Calculated results with some random noise added

{"compound": "monoclinic HfO2", "system": "titanium substituting for hafnium paired with a fluorine atom at an interstitial site", "method": "approximate HSE06", "remark": "Ti_Hf–F_i can rearrange into a lower defect; F_i can rearrange into a lower defect", "binding energy of the complex formed via Ti_Hf(-1) + F_i(-1) → Ti_Hf–F_i(-2) [eV]": 0.02}